Calculated results with some random noise added

We ran approximate HSE06 on the Li_Ga-Mg_Ga complex in wurtzite GaN and found that its thermodynamic -1/-2 level above the valence band is 0.91 eV.
We ran approximate HSE06 on a complex of a N atom occupying a P site and a vacant P site in zinc-blende GaP (remark: N_P–v_P can rearrange into a lower defect) and found that its transition level for +3/+1 relative to the VBM is 0.4 eV.
We ran approximate HSE06 on Ge on the Si sublattice and C substituting for Si side by side in beta-Si3N4 (P63/m) and found that its thermodynamic 0/-1 level above the valence band is 3.9 eV.
When titanium at a hafnium site in monoclinic HfO2 is calculated with approximate HSE06, the transition level above valence band (-1/-2) is 5.19 eV.
We ran approximate HSE06 on the C_Al-N_O pair in α-Al2O3 (remark: C_Al–N_O(-4) has rearranged away from the named sites; C_Al–N_O(-4) may not be converged; C_Al–N_O(-6) can rearrange into a lower defect; C_Al–N_O(-6) has rearranged away from the named sites; some electrons of C_Al–N_O(-6) may be the host's own; C_Al–N_O(-6) may not be converged; the host may rearrange around C_Al–N_O(-6); the host may rearrange around C_Al–N_O(-4)) and found that its -4/-6 thermodynamic level (from VBM) is 8.36 eV.
We ran approximate HSE06 on Ca substituting for Ga next to Mg on the Ga site in beta-Ga2O3 (C2/m) (remark: the host may rearrange around Ca_Ga–Mg_Ga(+1)) and found that its ε(+1/0) referenced to the valence band edge is 0.91 eV.
We ran approximate HSE06 on substitutional Na on the Ca sublattice paired with substitutional Na on the Ca sublattice in cubic CaF2 and found that its -1/-2 level, VBM-referenced is 1.72 eV.
We ran approximate hybrid DFT (HSE06) on P on Si's site next to vanadium (V, which isn't a vacancy) on Si's site in 4H-SiC (P63mc) and found that its transition level above valence band (+2/+1) is 0.23 eV.
When S at a site normally held by N with Ge occupying one Al site as its nearest neighbour in wurtzite AlN is calculated with approximate HSE06, the transition level above valence band (-1/-2) is 5.66 eV.
We ran approximate HSE06 on an interstitial F atom next to the Zn_Si substitutional defect in silicon and found that its (+1/0) level measured from the valence band maximum is -0.43 eV.
We ran approximate HSE06 on one Y atom in place of a host Zr atom in the first coordination shell of the Sc-on-Zr substitution in monoclinic ZrO2 (P21/c) (remark: the host may rearrange around Sc_Zr–Y_Zr(0)) and found that its 0/-2 charge-state transition energy above the VBM is 1.48 eV.
When the La-on-Hf substitution and F substituting for O on neighbouring sites in HfZrO4 (Pc) (an ordered alloy) is calculated with approximate HSE06, the thermodynamic +1/0 level above the valence band is 0.66 eV.
When C in place of one O atom next to S at an O site in α-quartz SiO2 is calculated with approximate HSE06 (remark: the host may rearrange around C_O–S_O(+2)), the thermodynamic +2/+1 level above the valence band is 1.33 eV.